cubic SrS(100)/cubic AlP(110) junction by ML-r2SCAN+rVV10 with HSE06 band edges => valence band lineup (film measured from the substrate) -0.5 eV
inverse perovskite K$_3$AuO(110)/tetragonal Bi$_2$O$_2$Se(103) junction, lattice match 2 by ML-r2SCAN+rVV10 with HSE06 band edges => valence band lineup (film measured from the substrate) 0.5 eV
SnSe(100) (Pnma)/tetragonal Ba$_4$Sb$_2$O(101) junction by ML-r2SCAN+rVV10 with HSE06 band edges => valence band lineup (film measured from the substrate) -0.6 eV
rhombohedral Bi$_2$Se$_3$(0001)/cubic GaAs(110) junction by ML-r2SCAN+rVV10 with HSE06 band edges => valence band lineup (film measured from the substrate) -0.7 eV
cubic CaS(100)/cubic BaS(100) junction by ML-r2SCAN+rVV10 with HSE06 band edges => valence band lineup (film measured from the substrate) 0.1 eV
Pbam Ca2SnO4(101) on P213 FeSi(110), fit 3 by ML-r2SCAN+rVV10 with HSE06 band edges => valence band lineup (film measured from the substrate) -2.8 eV
monoclinic ScAl$_3$N$_4$(010) [wurtzite (11-20)]/cubic ZnTe(110) junction by ML-r2SCAN+rVV10 with HSE06 band edges => valence band lineup (film measured from the substrate) -1.6 eV
tetragonal InGaAs$_2$(001) [zincblende (100)]/rhombohedral LaCuO$_2$(01-12) junction by ML-r2SCAN+rVV10 with HSE06 band edges => valence band lineup (film measured from the substrate) 2.0 eV
InSe(0001) (P-6m2)/trigonal Cs$_2$PtC$_2$(10-10) junction by ML-r2SCAN+rVV10 with HSE06 band edges => valence band lineup (film measured from the substrate) -1.4 eV
monoclinic Ta$_2$O$_5$(111)/rhombohedral Al$_2$O$_3$(01-12) junction by ML-r2SCAN+rVV10 with HSE06 band edges => valence band lineup (film measured from the substrate) 0.4 eV
cubic ZnS(110)/rhombohedral CaCO$_3$(10-14) junction by ML-r2SCAN+rVV10 with HSE06 band edges => valence band lineup (film measured from the substrate) 1.8 eV
orthorhombic MoO$_3$(100)/cubic CaO(100) junction by ML-r2SCAN+rVV10 with HSE06 band edges => valence band lineup (film measured from the substrate) -1.9 eV
Fm-3m HfO2(111) on Pm-3m RbPdF3(100) by ML-r2SCAN+rVV10 with HSE06 band edges => valence band lineup (film measured from the substrate) -0.4 eV
cubic Cu$_3$VS$_4$(100)/zircon-type YVO$_4$(100) junction by ML-r2SCAN+rVV10 with HSE06 band edges => valence band lineup (film measured from the substrate) 3.0 eV
F-43m CdTe(100) on P3121 Se(10-10) by ML-r2SCAN+rVV10 with HSE06 band edges => valence band lineup (film measured from the substrate) 0.5 eV
rhombohedral KPrS$_2$(0001)/cubic SrTiO$_3$(110) junction by ML-r2SCAN+rVV10 with HSE06 band edges (remark: 4f levels left out) => valence band lineup (film measured from the substrate) 2.9 eV
cubic AlP(110)/orthorhombic Ag$_3$PSe$_4$(010) junction by ML-r2SCAN+rVV10 with HSE06 band edges => valence band lineup (film measured from the substrate) -0.3 eV
rhombohedral Ge$_4$As$_2$Te$_7$(0001)/InSe(0001) (P6$_3$/mmc) junction by ML-r2SCAN+rVV10 with HSE06 band edges => valence band lineup (film measured from the substrate) 1.2 eV
monoclinic Cu$_2$SiS$_3$(010)/vacancy-ordered double perovskite Cs$_2$ZrCl$_6$(110) junction by ML-r2SCAN+rVV10 with HSE06 band edges => valence band lineup (film measured from the substrate) 2.9 eV
C2/m Ga2O3(100) on R-3m RbLaO2(0001) by ML-r2SCAN+rVV10 with HSE06 band edges => valence band lineup (film measured from the substrate) -3.4 eV
rhombohedral CaPdF$_6$(01-12)/kesterite-type Cu$_2$ZnSnS$_4$(100) junction by ML-r2SCAN+rVV10 with HSE06 band edges => valence band lineup (film measured from the substrate) -3.1 eV
trigonal Er$_2$O$_2$Se(0001)/t-ZrO$_2$(101) junction by ML-r2SCAN+rVV10 with HSE06 band edges (remark: 4f levels left out) => valence band lineup (film measured from the substrate) 2.5 eV
F-43m ZnS(110) on F-43m GaAs(111)A, fit 3 by ML-r2SCAN+rVV10 with HSE06 band edges => valence band lineup (film measured from the substrate) -1.5 eV
PbFCl-type NdSF(001)/cubic RuTe$_2$(110) junction by ML-r2SCAN+rVV10 with HSE06 band edges (remark: 4f levels left out) => valence band lineup (film measured from the substrate) -1.2 eV
trigonal Ge$_2$As$_2$Te$_5$(0001)/high-temperature hexagonal BaAl$_2$O$_4$(10-10) junction by ML-r2SCAN+rVV10 with HSE06 band edges => valence band lineup (film measured from the substrate) 2.3 eV
monoclinic ScTaO$_4$(010)/tetragonal Ba$_2$PbO$_4$(001) junction by ML-r2SCAN+rVV10 with HSE06 band edges => valence band lineup (film measured from the substrate) -0.4 eV
cubic InP(100)/rhombohedral TlBiTe$_2$(0001) junction by ML-r2SCAN+rVV10 with HSE06 band edges => valence band lineup (film measured from the substrate) -0.1 eV
monoclinic AlGa$_3$N$_4$(010) [wurtzite (11-20)]/cubic C(100) junction by ML-r2SCAN+rVV10 with HSE06 band edges => valence band lineup (film measured from the substrate) -1.6 eV
cubic C(110)/monoclinic Ga$_4$GeO$_8$(001) junction by ML-r2SCAN+rVV10 with HSE06 band edges => valence band lineup (film measured from the substrate) 1.8 eV
F-43m ZnTe(110) on I41/amd YPO4(100) by ML-r2SCAN+rVV10 with HSE06 band edges => valence band lineup (film measured from the substrate) 3.8 eV
P-3m1 CaCd2P2(0001) on I4/mmm Bi2O2Se(101) by ML-r2SCAN+rVV10 with HSE06 band edges => valence band lineup (film measured from the substrate) 0.9 eV
P42/mnm MgH2(100) on P-3m1 CaMg2As2(0001) by ML-r2SCAN+rVV10 with HSE06 band edges => valence band lineup (film measured from the substrate) -2.8 eV